Formula	Symmetry	Method	Elastic stiffness constant C12 [GPa]
orthorhombic Sc₂Ag₃Cl (scandium silver chloride)	Cmmm, No. 65	ML-DFT (r2SCAN)	52
orthorhombic Dy₂TeSe₂	Pnma, No. 62	ML-r²SCAN+rVV10	42
tetragonal Ti₂MgPt₄In intermetallic	P4/mmm, No. 123	ML-DFT (r2SCAN)	113
orthorhombic BaCaSc₂Cl₁₀ (barium calcium scandium chloride)	Pmmn, No. 59	ML-DFT (r2SCAN)	18
rhombohedral Ba₃SnO₄ (barium tin oxide)	R3̄c, No. 167	ML-r²SCAN+U	45
Y13Ag2	P-1	ML-DFT (r2SCAN)	27
tetragonal La₂Co₃CuSi₄ (lanthanum cobalt copper silicide)	P4̄m2, No. 115	ML-DFT (r2SCAN)	51
Zr4C2AsBi	P-6m2	ML-DFT (r2SCAN)	101
Pd2TiIr	P-6m2	ML-DFT (r2SCAN)	175
Y6Se5	C2/m	ML-r²SCAN+rVV10	45
tetragonal CoTi₄Rh₅ intermetallic	P4/mmm, No. 123	ML-DFT (r2SCAN)	168
orthorhombic Ba₄Pt₃Cu intermetallic	Pmm2, No. 25	ML-DFT (r2SCAN)	29
monoclinic Ti₇Nb₁₄B₄Mo₄Rh₈	C2/m, No. 12	ML-DFT (r2SCAN)	149
SmCrS3	Pnma	ML-DFT (r2SCAN)	62
hexagonal Sr₃CoAl₃Ge₂ (strontium cobalt aluminum germanide)	P6̄2m, No. 189	ML-DFT (r2SCAN)	31
monoclinic NiRu₂Ir₆ intermetallic	P2₁/c, No. 14	ML-DFT (r2SCAN)	232
Ti2SnSi	P21/m	ML-DFT (r2SCAN)	71
orthorhombic HfGaSi (hafnium gallium silicide)	Pnma, No. 62	ML-DFT (r2SCAN)	92
tetragonal Ta₄Nb₃Mn intermetallic	P4/mmm, No. 123	ML-DFT (r2SCAN)	156
orthorhombic Ni₂Ge₃ (nickel germanide)	Cmmm, No. 65	ML-DFT (r2SCAN)	96
hexagonal K₂Sn₂S₃ (potassium tin sulfide)	P6₃cm, No. 185	ML-r²SCAN+rVV10	15
tetragonal La₂YRh₄Si₃ (lanthanum yttrium rhodium silicide)	P4̄m2, No. 115	ML-DFT (r2SCAN)	112
monoclinic ScCuNaTe₃ (scandium copper sodium telluride)	P2₁/m, No. 11	ML-r²SCAN+rVV10	21
tetragonal SnGaSi (tin gallium silicide)	P4/nmm, No. 129	ML-DFT (r2SCAN)	46